Estimates for ideal, clean interfaces

{"compound": "cubic TiW(111) [bcc (111)]/cubic CaF2(111) interface", "method": "surrogate r²SCAN+rVV10", "remark": "this method failed a lab check: work of separation", "work of separation [J/m²]": 1.2}
{"compound": "face-centered cubic Ag(110)/rhombohedral TlBiS2(10-14) interface", "method": "surrogate r²SCAN+rVV10", "remark": "this method failed a lab check: work of separation", "work of separation [J/m²]": 1.1}
{"compound": "orthorhombic ZrSi(010)/cubic Laves phase NdPt2(110) interface", "method": "surrogate r²SCAN+rVV10", "work of separation [J/m²]": 3.3}
{"compound": "TiN(001)/NbSi2(11−21) interface", "method": "surrogate r²SCAN+rVV10", "remark": "this method has passed no lab check, and failed one on pairs that react", "work of separation [J/m²]": 2.3}
{"compound": "cubic Sr3SnO(100)/cubic MgS(100) interface", "method": "surrogate r²SCAN+rVV10", "remark": "this method failed a lab check: work of separation", "work of separation [J/m²]": 1.1}
{"compound": "cubic RhSi(111)/cubic BaF2(111) interface", "method": "surrogate r²SCAN+rVV10", "remark": "this method failed a lab check: work of separation", "work of separation [J/m²]": 0.5}
{"compound": "TiN(001)/Na2O(111) interface", "method": "surrogate r²SCAN+rVV10", "remark": "this method failed a lab check: a work of adhesion's change between two substrates", "work of separation [J/m²]": 0.4}
{"compound": "cubic Cu3Au(110)/cubic HfC(100) interface", "method": "surrogate r²SCAN+rVV10", "work of separation [J/m²]": 2.4}
{"compound": "I4/mmm HfH2(112) on P63/mmc Co(10-11)", "method": "surrogate r²SCAN+rVV10", "work of separation [J/m²]": 3.3}
{"compound": "orthorhombic AuSn4(010)/tetragonal Mn2Au(001) interface", "method": "surrogate r²SCAN+rVV10", "work of separation [J/m²]": 2.5}
{"compound": "face-centered cubic Au(110)/cubic TaC(100) interface", "method": "surrogate r²SCAN+rVV10", "work of separation [J/m²]": 1.8}
{"compound": "Fm-3m Pt(100) on Fm-3m HfC(100)", "method": "surrogate r²SCAN+rVV10", "work of separation [J/m²]": 4}
{"compound": "Fm-3m Rh2P(110) on R-3c Ti2O3(01-12)", "method": "surrogate r²SCAN+rVV10", "work of separation [J/m²]": 2}
{"compound": "stannite-type Cu2CdSnTe4(101)/monoclinic AlNbO4(20-1) interface", "method": "surrogate r²SCAN+rVV10", "work of separation [J/m²]": 0.4}
{"compound": "hexagonal Y5Ge3(10-10)/tetragonal CuAu(110) interface", "method": "surrogate r²SCAN+rVV10", "work of separation [J/m²]": 2.9}
{"compound": "orthorhombic Ru2Si(010)/hexagonal Nb3Te4(10-10) interface", "method": "surrogate r²SCAN+rVV10", "work of separation [J/m²]": 2.1}